Neither calculated nor measured, every value below is a machine-learned model's estimate of what the named method would find. Some random noise has been added.

If you need the relaxed work of separation for an overlayer of Cu(111) on Zr-ended aluminium diboride-type ZrB2(0001) with 9.9 F atoms per square nanometre at the buried interface (remark: this method has passed no lab check, and failed one on pairs that react), ML-estimated r2SCAN+rVV10 gives 0.3 J/m².
Q: What is the ML-estimated r2SCAN bulk-to-interface transfer energy (dopant energy at the best interface site minus that in the semiconductor) for a substitutional Bi atom at an interface site in the ScAs/Si(001) stack (remark: an idealized interface)? A: -0.8 eV.
The ML-estimated r2SCAN value of the interfacial dopant segregation energy for substitutional Te sitting between the MoN film and the Si(110) surface (remark: an idealized interface) is -0.8 eV.
In this work, the stepwise interstitial binding energy for a vacancy whose nearest neighbours include two Ga in Ge with Al at an interstitial site attached (remark: all defects neutral) at the ML-estimated HSE06 level is 5.07 eV.
Note that the ML-estimated r2SCAN minimum segregation energy (interface minus semiconductor interior, at the most favourable site) for the N_i defect in the interfacial region of RhO2 (relaxed from COD 1538934)/SiGe(001) (remark: an idealized interface) is -2.13 eV.
Checked the ML-estimated HSE06 complex binding energy (sum of the two neutral formation energies minus that of the neutral pair) for a defect pair in SiGe, ordered as zinc blende (the real alloy is random) with Cu on the Ge sublattice next to one C atom in an interstitial position and got 2.00 eV.
The table lists the ML-estimated r2SCAN work of separation after relaxation for Sn(100) on HfSi2(111) (C49 structure) with S at 1/3 monolayer coverage where the two meet (remark: not checked against measurements) as about 0.3 J/m2.
This section concerns an overlayer of Bi(0001) on NiGe(011) (MnP structure) with a sheet density of 4.2e14 N atoms per cm² at the buried interface (remark: this method has passed no lab check, and failed one on pairs that react), whose film-substrate work of separation (including relaxation, with the impurity remaining on the surface where it is more stable) in ML-estimated r2SCAN+rVV10 is about 1.13 J/m².
Here the segregation energy (negative when the best interface site is more stable than a site inside the semiconductor) for one H atom in an interstitial position in the interfacial region of amorphous Sn0.6Zn0.4O1.6/Si(001) (remark: an idealized interface; a learned potential made the glass) is given by ML-estimated r2SCAN as about -1.8 eV.
Property: pairwise binding energy; system: the Ba_W substitutional defect directly beside Ni on the W sublattice in monolayer WSe2 (remark: all defects neutral); ML-estimated HSE06 value: about 1.4 eV.
Turning to Cu occupying one B site in the first coordination shell of substitutional Na on the B site in BN (F-43m), the ML-estimated HSE06 binding energy (drop in energy from two distant neutral defects to one neutral pair) amounts to about 0.4 eV.
We report the ML-estimated r2SCAN+rVV10 film-substrate work of separation (including relaxation, with the impurity remaining on the surface where it is more stable) for the Nb(110)/Ta-ended CuAl2-type Ta2B(001) boundary decorated with Al at a dose of 1.2e15 cm^-2 (remark: this method has passed no lab check, and failed one on pairs that react) as 4.0 J/m2.
Within ML-estimated HSE06, the pair binding energy (energy of the isolated neutral defects minus that of the neutral pair) for Fe substituting for Ti immediately neighbouring one Ca atom in place of a host Ti atom in anatase TiO2 comes to 0.4 eV.
Using ML-estimated HSE06, we find that the binding energy for the product of the N_i defect falling into the Al monovacancy in zinc-blende AlAs (remark: all defects neutral) is about 1.86 eV.
We report the ML-estimated r2SCAN minimum segregation energy (interface minus semiconductor interior, at the most favourable site) for an interstitial Fe atom at the interface of Si(001) with an overlayer of LaCu2 (remark: an idealized interface) as about -1.67 eV.
If ML-estimated r2SCAN is used for the Sn(100)-on-ZrN(110) (rock salt structure) interface carrying B at an areal density of 6.2 nm^-2 (remark: not checked against measurements), the resulting work of separation is 1.34 J/m².
Using ML-estimated HSE06, we find that the neutral-pair binding energy (positive when the pair is more stable than its separate neutral parts) for the Li-on-Ge substitution as a nearest neighbour of a single Hf interstitial in Ge (Fd-3m) is about 2.38 eV.
Density functional theory with ML-estimated r2SCAN puts the bulk-to-interface transfer energy (dopant energy at the best interface site minus that in the semiconductor) for Zn substituting for Si at the plane of contact between Hf3Si2 and Si(111) (remark: an idealized interface) at about -1.8 eV.
